Neural-network predictions for materials that may not exist

ML-r2SCAN run on Er3Sn3Zn [Cmcm, no. 63] finished: bulk elastic modulus = 73 GPa
ML-r2SCAN+rVV10 run on NiPdTe2 [Immm] finished: bulk elastic modulus = 67 GPa
ML-r2SCAN run on Ho8ZrPd7Sb16 [I-4m2, no. 119] finished: bulk elastic modulus = 83 GPa
ML-r2SCAN run on LaPd2GaGe [I4mm] finished: bulk elastic modulus = 108 GPa
ML-r2SCAN run on Ba3Zn2Sb4 [C2/m, no. 12] finished: bulk elastic modulus = 36.1 GPa
ML-r2SCAN+U run on Ni2ZnTi3(AsO4)6 [R3, no. 146] finished: bulk elastic modulus = 126 GPa
ML-r2SCAN run on Au8SeS3 [R-3m, no. 166] finished: bulk elastic modulus = 37.6 GPa
ML-PBEsol run on Ta7(P2O7)8 [P-1] finished: bulk elastic modulus = 47.2 GPa